At the ML-hybrid DFT (HSE06) level, C$_6$H$_{16}$Br$_4$Cu$_2$N$_2$ (P2$_1$/c) shows an ε$_{inf}$ of 2.87.

At the ML-r2SCAN+rVV10 level, F-43m GaP(110) on Cmcm Hf3AlN(001) (remark: this method failed a lab check) shows a work of separation per unit area of 2.29 J/m².

According to ML-HSE06 + spin-orbit coupling, the junction between Al$_{0.125}$Ga$_{0.875}$Sb and Si$_{0.0625}$Ge$_{0.9375}$ on Si$_{0.25}$Ge$_{0.75}$(001) (remark: this method failed a lab check) has a barrier height for holes going from Al$_{0.125}$Ga$_{0.875}$Sb to Si$_{0.0625}$Ge$_{0.9375}$ of 0.51 eV.

According to an ML model of the study of a defect (r2SCAN+rVV10, against HSE06's band edges), interstitial H in In8AsP7 (Pm) (remark: further charges may be stable) has a mid-gap defect formation energy in the most favourable chemical-potential limit of 1.57 eV.

According to ML-hybrid DFT (HSE06), the (01$\bar{1}$) Cd$_2$UO$_2$(VO$_4$)$_2$ surface (P$\bar{1}$) (from the bulk band edges) has an IP of 8.45 eV.

According to ML-DFT (r2SCAN), GaCuHf (P6$_3$mc) has an ω$_p$ of 2.56 eV.

According to ML-r2SCAN+rVV10, amorphous Hf$_{0.6}$B$_{0.26}$Si$_{0.14}$O$_{0.8}$N$_{0.71}$ (remark: a learned potential made the glass) has a material density of 7.46 g/cm3.

According to ML-DFT (r2SCAN), the (011) Rb$_2$Ba$_4$CuZn$_4$Ge$_4$Si$_{25}$ surface (P1) has a surface energy γ of 0.87 J/m².

According to ML-r2SCAN+rVV10, Ni$_3$Bi$_2$Te$_2$ (I2$_1$3) has a heat of formation of -0.10 eV/atom.

According to ML-hybrid DFT (HSE06), a Se monovacancy in Cu$_2$ZnSiSeS$_3$ (Cm) (remark: further charges may be stable) has an acceptor level (0/−1) above E$_v$ of 1.64 eV.

At the ML-DFT (r2SCAN) level, the (110) LiCd$_2$AlS$_4$ surface (Pmn2$_1$) shows an IP of 6.44 eV.

At the ML-r2SCAN+rVV10 level, CuPd2Te6 (P-31m) shows a heat of formation of -0.23 eV/atom.

According to ML-DFT (r2SCAN), the (010) CaHoGaO$_4$ surface (Pnma) (from the bulk band edges) (remark: 4f levels left out) has an IP of 5.77 eV.

According to ML-r2SCAN+rVV10 with HSE06 band edges, rhombohedral MgCN$_2$(01$\bar{1}$2) grown on cubic AgCl(110) has a barrier height for holes going from MgCN$_2$ to AgCl of -0.01 eV.

At the ML-r2SCAN+rVV10 level, HgSb$_2$Se$_2$Cl$_2$ (C2/m) shows a heat of formation of -0.53 eV/atom.

At the ML-r2SCAN+rVV10 level, La$_{15}$BiPN$_{10}$ (P321) shows a heat of formation of -1.41 eV/atom.

According to ML-DFT (r2SCAN), the CuW₂B₂(211) surface (P4/mbm) has a surface energy γ of 2.80 J/m².

According to ML-DFT (r2SCAN), MgSnPd$_3$O$_2$F$_{14}$ (P2$_1$) (remark: without LO-TO splitting) has a highest-frequency Γ mode without LO–TO splitting of 819 cm-1.

According to ML-r2SCAN+rVV10, Al$_3$Sc(111) in contact with KCl(110) (rock salt type) (remark: this method failed a lab check) has an interface separation energy of 0.38 J/m².

At the ML-RPBE level, the (001) orthorhombic Ni$_2$Ge surface shows a DFT-RPBE adsorption energy E$_{ads}$ of S of -1.20 eV.

According to ML-HSE06+D3, Zn2GeSeS2 (Cmc21) has a heat of formation of -0.62 eV/atom.

According to ML-r2SCAN+rVV10, RbLa$_{12}$Bi$_4$Sb$_{10}$ (P4/n) has a heat of formation of -1.31 eV/atom.

According to ML-DFT (r2SCAN), CaLaNi (Cmcm) has an ω$_p$ of 3.17 eV.

According to ML-r2SCAN+rVV10, CsRb$_4$ScI$_2$Br$_6$ (Fm$\bar{3}$m) has a predicted energy band gap of 3.61 eV.